| compound | symmetry | system | functional | remark | result |
|---|---|---|---|---|---|
| intermetallic SrAu4Al | #63 | - | an ML model of the bands' velocities (r²SCAN, with PBEsol's spin-orbit correction) | - | r2SCAN plasma frequency 4.65 eV |
| Sr5Mg2Zr3As2O10 | #164 | - | ML-r²SCAN+rVV10 | - | bulk modulus B0 117 GPa |
| Sr4Al6WO16 | I-43m | temperature: 300 | ML-DFT-r2SCAN | - | average lattice thermal conductivity κL at 300 K without isotope scattering (Boltzmann transport equation, r2SCAN) 1.65 W/mK |
| Ti2Al3Re2Ge5 (titanium aluminum rhenium germanide) | #127 | - | ML-DFT-r2SCAN | - | αV/3 at 300 K 9.4 ppm/K |
| Yb3Si5 on c-BN(001) | - | - | ML-DFT-r2SCAN | - | energy per unit interface area 3.73 J/m² |
| AuCdSb (gold cadmium antimonide) | #216 | - | ML-DFT-r2SCAN | - | ρ(300 K) 21.8 μΩ cm |
| Sr7Zn13Cu5Pd3 | Pca21 | - | ML-DFT-r2SCAN | - | ρ(300 K) 35.5 μΩ cm |
| Cs2LiCrH6 (cesium lithium chromium hydride) | #164 | - | ML-DFT-r2SCAN | - | mh 39 m0 |
| Pt | - | single indium impurity atom | ML-DFT-r2SCAN | - | heat of solution with respect to the pure elemental solute -1.69 eV |
| amorphous SiO2-SrO-Sc2O3 (39.8 mol% SrO and 7.5 mol% Sc2O3, balance SiO2) | - | - | ML-DFT-HSE06 | a learned potential made the glass | estimated bandgap energy with band tails included 5.50 eV |
| Pm-3m NiAl(110) on P63/mmc BaNiO3(11-20) | - | - | ML-r²SCAN+rVV10 | this method failed a lab check | interface separation energy 2.44 J/m² |
| Ba3In2WO9 (barium indium tungsten oxide) | #194 | (10-13)-oriented surface | ML-DFT-r2SCAN | - | ΔE_H* (r2SCAN) -0.96 eV |
| intermetallic ScNi4 | #74 | (011)-oriented surface | ML-DFT-r2SCAN | - | surface energy σ 2.21 J/m² |
| junction between InxGa1−xSb (x = 0.3125) and AlxGa1−xSb (x = 0.6875), pseudomorphic on AlSb(001) | - | - | ML-HSE06+SOC | this method failed a lab check | barrier height for holes going from In0.3125Ga0.6875Sb to Al0.6875Ga0.3125Sb 0.38 eV |
| RbSc(SO3)2 | #2 | - | ML-DFT-r2SCAN | - | optical dielectric constant 2.84 |
| Ra2MnWO6 (radium manganese tungsten oxide) | #150 | - | ML-r²SCAN+U | - | mh 7.1 m0 |